Estimates for ideal, clean interfaces

1. rhombohedral LiPb (10-11)/antiperovskite K3OI (100) junction: ML-estimated r²SCAN+rVV10 (remark: this method failed a lab check: work of separation) work of separation 0.96 J/m²
2. hexagonal K3As (0001)/monoclinic ScAl3N4 (010) [wurtzite (11-20)] junction: ML-estimated r²SCAN+rVV10 work of separation 0.79 J/m²
3. trigonal Sc2C (01-11)/Mn5Si3-type Y5Si3 (10-10) junction: ML-estimated r²SCAN+rVV10 work of separation 2.11 J/m²
4. cubic CoGa (110)/L10 NbIr (110) junction: ML-estimated r²SCAN+rVV10 work of separation 4.5 J/m²
5. tetragonal FePt (101)/rhombohedral Pt2Te3 (0001) junction: ML-estimated r²SCAN+rVV10 work of separation 1.38 J/m²
6. orthorhombic Pd7Se4 (010)/tetragonal AgInS2 (101) junction: ML-estimated r²SCAN+rVV10 (remark: this method failed a lab check: work of separation) work of separation 1.26 J/m²
7. I4/mmm TiGa3(101) on P63/mmc La(0001): ML-estimated r²SCAN+rVV10 work of separation 2.75 J/m²
8. tetragonal Ti5Si4 (100)/cubic BAs (111)B junction: ML-estimated r²SCAN+rVV10 (remark: this method failed a lab check: work of separation) work of separation 2.87 J/m²
9. monoclinic TaSe3 (10-1)/orthorhombic Nb2B3 (010) junction: ML-estimated r²SCAN+rVV10 work of separation 2.15 J/m²
10. Pnma IrSi(101) on Pm-3m TbHg(110): ML-estimated r²SCAN+rVV10 work of separation 2.83 J/m²
11. tetragonal TiAlN2 (110) [rock salt (100)]/body-centered tetragonal In (001) junction: ML-estimated r²SCAN+rVV10 work of separation 0.85 J/m²
12. W (110) in contact with V-terminated aluminium diboride-type VB2 (0001): ML-estimated r²SCAN+rVV10 (remark: this method has passed no lab check, and failed one on pairs that react) work of separation 6.4 J/m²
13. Fddd TiSi2(010) on Pnma SnSe(100): ML-estimated r²SCAN+rVV10 (remark: this method failed a lab check: work of separation) work of separation 0.82 J/m²
14. tetragonal Mo2B (001)/tetragonal ZnGa2Se4 (100) junction: ML-estimated r²SCAN+rVV10 (remark: this method failed a lab check: work of separation) work of separation 2.22 J/m²
15. Zr (0001) in contact with wurtzite-type AlN (10−10): ML-estimated r²SCAN+rVV10 (remark: this method failed its lab check) work of separation 2.88 J/m²
16. R32 Ni3Se2(10-11) on Pm-3m ThRh3(111): ML-estimated r²SCAN+rVV10 work of separation 2.24 J/m²